Ga0.6Al0.32B0.08O0.83N0.447 glass was studied in ML-r2SCAN+rVV10 (remark: a learned potential made the glass), where its modulus of elasticity equals 139 GPa.
Within ML-r²SCAN, the (1 0 0) surface plane of Sc4AgZn3 intermetallic [No. 123] is found to have an E_vac − E_F of 3.8 eV.